Approximate values: calculated results with some random noise added.

For a Mg-on-Al substitution next to a Mg-on-Al substitution in wurtzite aluminium nitride, we find the approximate hybrid DFT (HSE06) E_CBM - E(-1/0) to be about 5.41 eV.
Here the bulk-to-interface segregation energy ΔE_seg (GaAs bulk reference) for Zn substituting for Al or Ga at the Al0.5Ga0.5As/GaAs(001) interface (1.56×10¹⁴/cm²) is given by approximate hybrid DFT (HSE06) as about 0.07 eV.
Evaluating the work of separation for AlAsO4 (01-12) [P3_121] on an InNbO4 (010) [P2/c] substrate with approximate r2SCAN+rVV10 gives about 1.4 J m⁻².
Next is the Sr3BiN (110) [Pm-3m]/ZrO2 (110) [Fm-3m] heterojunction, where approximate r2SCAN+rVV10 with HSE06 band edges puts the conduction band offset (Sr3BiN relative to ZrO2) at 0.12 eV.
